SnSc2S4 (Cmcm) | ML-r2SCAN meta-GGA | magnetic moment per atom 0.00 μB per atom
CuNiGe4Pb2O12 (P-1) | ML-r2SCAN+U | Weiss temperature θW -1 K
TiFeNbPt (F-43m) | ML-r2SCAN meta-GGA | atomic volume 15 A^3/atom
amorphous Ge38Ga21Se41 | ML-r2SCAN+rVV10 (remark: a learned potential made the glass) | average number of nearest neighbors per atom 3
LaAu3Rh4O12 (Im-3) | ML-GW (G0W0@r2SCAN) | predicted smallest direct gap including spin–orbit coupling (SOC) 1.3 eV
PaP7 (I4/mcm) | ML-r2SCAN meta-GGA | vt 3.0 km/s
Pm-3m ScAl3(100) on I-43m Ca4Al6O13(100) | ML-r2SCAN+rVV10 with HSE06 band edges (remark: this method failed a lab check) | Schottky barrier Φp 4.6 eV
ScGe2TaO8 (I-4m2) | ML-r2SCAN meta-GGA | predicted smallest direct gap including spin–orbit coupling (SOC) 4.4 eV
RbTlEu4Ta2W4O24 (P2) | ML-PBE0 | magnetic moment per atom 0.61 μB per atom
SrMgAgAu2 (I-4m2) | ML-r2SCAN meta-GGA | resistivity–mean free path product along the best axis 14 ×10⁻¹⁶ Ω m²
Sr3Si2N4 (Imma) | ML-r2SCAN meta-GGA | interband imaginary permittivity ε″ at 5 eV 3.4
TiCoPdZn (P4mm) | ML-r2SCAN meta-GGA | interband imaginary permittivity ε″ at 3 eV 19
K2SeS4 (P4_12_12) | ML-r2SCAN meta-GGA | cohesive energy per atom 3.0 eV atom⁻¹
Al8Cu10Si6Ge24Pd3 (Pm) | ML-r2SCAN meta-GGA | interband imaginary permittivity ε″ at 5 eV 10
La3MoO7 (Cmcm), at 300 K | ML-r2SCAN+U | isochoric heat capacity per unit volume 2.3 MJ/(m³ K)
Tl2CrBr4 (I4/mmm) | ML-r2SCAN+U+rVV10 | saturation magnetic polarisation Js 0.22 T